Within ML-r²SCAN+rVV10, HfSe<sub>2</sub> monolayer/TaN(110) is found to have a unrelaxed work of separation of 1.6 J/m². ZrS<sub>2</sub> monolayer/Hf(0001) was studied in ML-r²SCAN+rVV10, where its unrelaxed work of separation equals 3.2 J/m². Within ML-r²SCAN+rVV10, MoTe<sub>2</sub> monolayer/1T-TaSe<sub>2</sub> is found to have a unrelaxed work of separation of 0.3 J/m². monolayer GaSe on Cd(0001) was studied in ML-r²SCAN+rVV10, where its unrelaxed work of separation equals 0.3 J/m². Within ML-r²SCAN+rVV10, monolayer MoSe2 on Tl(0001) is found to have a unrelaxed work of separation of 0.5 J/m². Within ML-r²SCAN+rVV10, Bi<sub>2</sub>Se<sub>3</sub> monolayer/Os(0001) is found to have a unrelaxed work of separation of 2.6 J/m². ZrS<sub>3</sub> monolayer/ZrSiTe was studied in ML-r²SCAN+rVV10, where its unrelaxed work of separation equals 0.3 J/m². Within ML-r²SCAN+rVV10, WSi<sub>2</sub>N<sub>4</sub> monolayer/TiSe<sub>2</sub> is found to have a unrelaxed work of separation of 0.3 J/m².